Estimated by a model fitted to DFT

At the ML-predicted r²SCAN+rVV10 level, ScSi(010)/ZrPtGe(100) shows an interfacial work of separation of 3.1 J/m^2.
At the ML-predicted r²SCAN+rVV10 level, Pd(111)/Y2C(0001) shows an interfacial work of separation of 4.4 J/m^2.
At the ML-predicted r²SCAN+rVV10 level, Fm-3m KF(100) on Pm-3m SrTiO3(110) shows an interfacial work of separation of 0.4 J/m^2.
At the ML-predicted r²SCAN+rVV10 level, Ni3P(101)/LaZn5(0001) shows an interfacial work of separation of 3 J/m^2.
According to ML-predicted r²SCAN+rVV10, Cu3TaTe4(100)/ScNiSb(100) has an interfacial work of separation of 1.6 J/m^2.
At the ML-predicted r²SCAN+rVV10 level, TiGe2(010)/Ta3B2(110) shows an interfacial work of separation of 4 J/m^2.
According to ML-predicted r²SCAN+rVV10, Cmcm HfGe2(010) on Pnma TcP3(100) (remark: this method failed a lab check: work of separation) has an interfacial work of separation of 2.4 J/m^2.
According to ML-predicted r²SCAN+rVV10, F-43m SiC(110) on Fm-3m PbS(110) has an interfacial work of separation of 1.9 J/m^2.
At the ML-predicted r²SCAN+rVV10 level, V2B3(010)/VH2(111) shows an interfacial work of separation of 3.7 J/m^2.
According to ML-predicted r²SCAN+rVV10, YPt3(100)/In(110) has an interfacial work of separation of 3.4 J/m^2.
According to ML-predicted r²SCAN+rVV10, Cu3Au(100)/cubic CdS(100) (remark: this method failed a lab check: work of separation) has an interfacial work of separation of 2.1 J/m^2.
According to ML-predicted r²SCAN+rVV10, the C-terminated W2C(110)–Tl(0001) interface (remark: this method has passed no lab check, and failed one on pairs that react) has an interfacial work of separation of 1.5 J/m^2.
According to ML-predicted r²SCAN+rVV10, Au(111)/SrP(10-10) (remark: this method failed a lab check: work of separation) has an interfacial work of separation of 1.8 J/m^2.
According to ML-predicted r²SCAN+rVV10, Pt2B(0001)/PmPo(100) has an interfacial work of separation of 2.4 J/m^2.
According to ML-predicted r²SCAN+rVV10, BaZrN2(001)/LiAlGe(110) has an interfacial work of separation of 0.9 J/m^2.
According to ML-predicted r²SCAN+rVV10, Zn(0001)/rhombohedral LaAlO3(0001) (remark: this method failed a lab check: work of separation) has an interfacial work of separation of 0.7 J/m^2.
At the ML-predicted r²SCAN+rVV10 level, AlGaAs2(001) [zincblende (100)]/SrSnO3(101) shows an interfacial work of separation of 1.4 J/m^2.
According to ML-predicted r²SCAN+rVV10, the ThO2(111)–Ga(010) interface (remark: this method failed a lab check: a work of adhesion's change between two substrates) has an interfacial work of separation of 0.8 J/m^2.
At the ML-predicted r²SCAN+rVV10 level, P63/mcm Zr5Ge3(10-10) on Pnma SrSnO3(001) (remark: this method failed a lab check: work of separation) shows an interfacial work of separation of 4.2 J/m^2.
At the ML-predicted r²SCAN+rVV10 level, P63/mmc AlTi4N3(0001) on R-3m CaGa2As2(10-14) (remark: this method failed a lab check: work of separation) shows an interfacial work of separation of 2.5 J/m^2.
According to ML-predicted r²SCAN+rVV10, RuP2(101)/PtP2(100) has an interfacial work of separation of 3.4 J/m^2.
At the ML-predicted r²SCAN+rVV10 level, CuAu(110)/Ir(110) shows an interfacial work of separation of 4.1 J/m^2.
According to ML-predicted r²SCAN+rVV10, Cu3Al(001)/NiSb2(010) has an interfacial work of separation of 1.6 J/m^2.
At the ML-predicted r²SCAN+rVV10 level, Ir(100)/Mo2B(001) shows an interfacial work of separation of 7 J/m^2.
At the ML-predicted r²SCAN+rVV10 level, BaNbO3(111)/Ta2C(01-11) shows an interfacial work of separation of 2.6 J/m^2.
At the ML-predicted r²SCAN+rVV10 level, Cu(111)/CdZnTe2(112) [zincblende (110)] (remark: this method failed a lab check: work of separation) shows an interfacial work of separation of 1.2 J/m^2.
At the ML-predicted r²SCAN+rVV10 level, the YVO4(100)–K(110) interface (remark: this method failed a lab check: a work of adhesion's change between two substrates) shows an interfacial work of separation of 0.7 J/m^2.
According to ML-predicted r²SCAN+rVV10, Bi2Al4O9(100)/MgAl2O4(110) has an interfacial work of separation of 1.2 J/m^2.
At the ML-predicted r²SCAN+rVV10 level, AlTi4N3(0001)/ZrC(100) shows an interfacial work of separation of 3.7 J/m^2.
According to ML-predicted r²SCAN+rVV10, SrCN2(01-12)/tetragonal BaTiO3(110) has an interfacial work of separation of 1.3 J/m^2.
According to ML-predicted r²SCAN+rVV10, the Pd2Si(10−11)–Ir(111) interface (remark: this method has passed no lab check, and failed one on pairs that react) has an interfacial work of separation of 3.4 J/m^2.
According to ML-predicted r²SCAN+rVV10, AlTi4N3(0001)/Bi2O2Te(101) (remark: this method failed a lab check: work of separation) has an interfacial work of separation of 4 J/m^2.